ML estimates for known or invented materials:

Crystal & Symmetry & Method & Interband ε2 (1.5 eV) \\
\hline
Sr$_{5}$Cr$_{2}$Cu$_{3}$Sn$_{5}$Rh$_{5}$ & I4 & ML-r2SCAN & 19.9 \\
Cu$_{2}$PtS & R$\bar{3}$m & ML-r2SCAN+rVV10 & 16.4 \\
MoV2W2 & R-3m & ML-r2SCAN & 32.1 \\
Sc$_{2}$Pd$_{3}$ZnSb$_{4}$ & P$\bar{4}$m2 & ML-r2SCAN & 23.8 \\
Sr$_{3}$Pd$_{2}$Sn$_{3}$ & Cmcm & ML-r2SCAN & 14.1 \\
MnAu3Tc4 & I4/mmm & ML-r2SCAN & 41.8 \\
HfGeCo$_{2}$ & Fm$\bar{3}$m & ML-r2SCAN & 9.8 \\
ordered SrZn$_{0.8}$Cd$_{0.2}$ & P4/mmm & ML-r2SCAN & 8.9 \\
Ba3Au3Ga & C2/m & ML-r2SCAN & 17.6 \\
Ba2HfIn2 & C2/m & ML-r2SCAN & 18.7 \\
ZrSb & P4/nmm & ML-r2SCAN+rVV10 & 18.6 \\
Ca$_{5}$AlGa$_{7}$Sn$_{13}$Rh$_{4}$ & R$\bar{3}$m & ML-r2SCAN & 31.0 \\
CaYGe2Pd2Pt2 & #123 & ML-r2SCAN & 17.5 \\
LaY$_{2}$Ag$_{2}$Ga$_{2}$ & R$\bar{3}$m & ML-r2SCAN & 24.4 \\
La$_{2}$Au$_{3}$MgGa$_{4}$ & P$\bar{4}$m2 & ML-r2SCAN & 18.2 \\
BaPd$_{2}$SnSe$_{4}$ & I$\bar{4}$2m & ML-r2SCAN+rVV10 & 9.0 \\
Sr$_{3}$Y$_{2}$In$_{3}$ & Immm & ML-r2SCAN & 18.9 \\
Ca3AgAl3 & C2/m & ML-r2SCAN & 20.1 \\
SrTl$_{2}$InGa$_{2}$ & P$\bar{3}$m1 & ML-r2SCAN & 35.0 \\
Y$_{3}$NbGa$_{2}$ & Cmmm & ML-r2SCAN & 23.7 \\
Ca$_{4}$Rh$_{2}$Pt$_{5}$ & P2/m & ML-r2SCAN & 25.7 \\
CoIrCuSi & C2/m & ML-r2SCAN & 27.0 \\
BaNi$_{2}$Rh & R$\bar{3}$m & ML-r2SCAN & 23.6 \\
Nd6Ag2Au & P-3m1 & ML-r2SCAN & 24.8 \\